# Estimates from a network trained on simulations (not calculations)

tetragonal AuGa3As2Te2 (space group P-4m2) (at T = 300 K) was studied in ML-r²SCAN+rVV10, where its lattice thermal conductivity κ_l in the absence of isotopic disorder equals 1.6 W m-1 K-1.

Within ML-r²SCAN, orthorhombic Be2SiON2 (space group Pmc21) (temperature: 300) is found to have an isotropic average of the lattice thermal conductivity tensor at 300 K without isotopic disorder (phonon Boltzmann equation, r2SCAN meta-GGA) of 130 W m-1 K-1.

rhombohedral KTbSe2 (space group R-3m) (temperature: 300) was studied in ML-r²SCAN+rVV10, where its isotropic average of the lattice thermal conductivity tensor at 300 K without isotopic disorder (phonon Boltzmann equation, r2SCAN meta-GGA) equals 4 W m-1 K-1.

Ag3Bi4B3Se6O30 (space group C2/m) was studied in ML-r²SCAN, where its isotropic average of the lattice thermal conductivity tensor at 300 K without isotopic disorder (phonon Boltzmann equation, r2SCAN meta-GGA) equals 0.8 W m-1 K-1.

Within ML-r²SCAN+rVV10, orthorhombic YSb3S6 (space group Pmn21) (at T = 300 K) is found to have a lattice thermal conductivity κ_l in the absence of isotopic disorder of 1.2 W m-1 K-1.

monoclinic K3CeY2Se6 (space group C2/m) was studied in ML-r²SCAN+rVV10, where its isotropic average of the lattice thermal conductivity tensor at 300 K without isotopic disorder (phonon Boltzmann equation, r2SCAN meta-GGA) equals 4 W m-1 K-1.

Ga3InP4 (space group I-42m) (at 300 K) was studied in ML-r²SCAN, where its lattice thermal conductivity κ_l in the absence of isotopic disorder equals 56 W m-1 K-1.

monoclinic ordered CaTe0.25S0.75 (space group P2/c) (at T = 300 K) was studied in ML-r²SCAN, where its lattice thermal conductivity κ_l in the absence of isotopic disorder equals 5 W m-1 K-1.